ML estimates (not simulated directly):

| crystal | symmetry | method | remark | result |
|---|---|---|---|---|
| Cs₁₀MnGa₉O₂₀(OH)₄ | No. 1 | ML-r2SCAN meta-GGA | - | r2SCAN-calculated ε_inf 3.14 |
| RaSr₂As₄ | No. 43 | ML-r2SCAN+rVV10 | without LO-TO splitting | highest-frequency Γ mode without LO–TO splitting 236 cm⁻¹ |
| tetragonal TaAs (101) on a rhombohedral Ga₂O₃ (101̄1) substrate | - | ML-r2SCAN+rVV10 with HSE06 band edges | this method failed a lab check | n-type SBH 0.45 eV |
| R-3m Sb(0001) on Cmc21 BaMgF4(010) | - | ML-r2SCAN+rVV10 with HSE06 band edges | this method failed a lab check | n-type SBH 3.76 eV |
| monoclinic Ni₃Sn₄ (100) on top of tetragonal Nb₅Ge₃ (110) | - | ML-r2SCAN+rVV10 | this method failed a lab check | work of separation W_sep 3.62 J/m2 |
| ReN₃Al₄ | No. 146 | ML-r2SCAN meta-GGA | - | estimated band gap 0.00 eV |
| K₂InZnSn₄ | No. 19 | ML-r2SCAN+rVV10 | - | lattice contribution to the thermal conductivity at 300 K (directional average, single isotope per element, r2SCAN + BTE) 0.81 W m-1 K-1 |
| Ca₅AgAu₄ | No. 123 | ML-r2SCAN meta-GGA | - | shear modulus G 21.6 GPa |